# Machine-learning estimates for known or invented materials

ML-r²SCAN gives CaIrIn2 (Cmcm) (remark: without LO-TO splitting) a highest Γ-point phonon frequency of 192 cm^-1.